Output of a DFT surrogate for materials that may not exist (not calculations).

formula, space group, case, functional, remark, result
ScAl3(100) on a PrN(100) substrate, -, -, ML-r2SCAN+rVV10 with HSE06 band edges, this method failed a lab check; 4f levels left out, n-type Schottky barrier height -0.5 eV
glassy Zr0.65Ca0.35O1.65, -, -, ML-r2SCAN+rVV10, a learned potential made the glass, Young's modulus (Y) 111 GPa
Cs2KYH6, P21, -, ML-hybrid DFT (HSE06), -, estimated band gap 3.8 eV
Y2Co2Si, C2/c, "neutral Si vacancy, Si-rich", ML-DFT (r2SCAN), -, defect formation energy 3.4 eV